Surrogate-model predictions

α-SnO [P4/nmm], nearest-neighbour pair of As substituting for Sn and Be occupying one Sn site by ML-estimated HSE06 (remark: shallow levels aren't counted) => transition level above valence band (+1/0) 0.33 eV
diamond cubic elemental silicon [Fd-3m], pair made of substitutional antimony and the vanadium interstitial by ML-predicted HSE06 => Eb (energy cost of separating the pair) for neutral pair from neutral constituents 0.34 eV
tetragonal SrTiO3, single Re atom replacing Sr immediately neighbouring H at an interstitial site by ML-estimated HSE06 => E_B (neutral) 0.52 eV
α-quartz SiO2 [P3221], As on Si's site next to interstitial vanadium (V, which isn't a vacancy) by ML-HSE06 => pair binding energy (isolated defects minus complex) for As_Si⁻ + vanadium_i⁰ ⇌ (As_Si-vanadium_i)⁻ 1.41 eV
polar orthorhombic HfO2, S at a site normally held by O next to the W_Hf substitutional defect by ML-HSE06 => binding energy for S_O(0) + W_Hf(+1) → S_O–W_Hf(+1) 0.75 eV
A-type La2O3, As_O-N_O pair by estimated HSE06 => binding energy (positive if they attract) (As_O(+3) + N_O(+3) → As_O–N_O(+6)) 1.74 eV
monoclinic ZrO2, complex of one Sr atom in place of a host Zr atom and the Cu interstitial at nearest-neighbour separation by ML-estimated HSE06 => binding energy of the neutral pair 5.59 eV
alpha-Al2O3 [R-3c], Be in place of one Al atom paired with P in place of one Al atom by ML-predicted HSE06 => binding energy (positive if they attract) (Be_Al(-1) + P_Al(+2) → Be_Al–P_Al(+1)) 1.29 eV
bixbyite In2O3, nearest-neighbour configuration of one Hf atom in place of a host In atom and the Cu interstitial by ML-estimated HSE06 (remark: shallow levels aren't counted) => transition level above valence band (+3/+2) 1.02 eV
In0.5Ga0.5As, with In and Ga in alternate (001) planes (the real alloy is mostly random), C on As's site next to interstitial Mn by ML-estimated HSE06 (remark: shallow levels aren't counted) => transition level above valence band (+1/0) 0.56 eV
HfZrO4, interstitial Au atoms, q = +1, ordered ferroelectric by ML-r2SCAN => kinetic barrier to long-range diffusion 1.3 eV
germanium, B on Ge's site next to Sr on Ge's site by surrogate HSE06 => binding energy (attraction positive) for B_Ge(-1) + Sr_Ge(+1) → B_Ge–Sr_Ge(0) 0.85 eV